Learned estimates of DFT results for real and hypothetical materials

Crystal, Space group, System, Functional, Valence band maximum below the vacuum level [eV]
ScFeO3 (scandium iron oxide), Pnma, (121) surface plane, ML-r2SCAN+U, 6.3
RbGe2BiTe4, R-3m, (0001) surface plane, ML-r2SCAN+rVV10, 2.3
As3Al3W2S13, P312, (10-11) surface plane, ML-r2SCAN+rVV10, 5.5
AgHgVS4 (silver mercury vanadium sulfide), C2/c, (010) surface plane, ML-DFT (r2SCAN), 6.1
RbNaSnO3 (rubidium sodium tin oxide), C2/c, (31-1) surface plane, ML-DFT (r2SCAN), 4.8
VTiCaTl5S8, P2_12_12, (100) surface plane, ML-r2SCAN+rVV10, 5.8
Sr3Te2I2, Cmm2, (110) surface, ML-r2SCAN+rVV10, 5.4
GeTe, Ama2, (010) surface, ML-DFT (r2SCAN), 4.5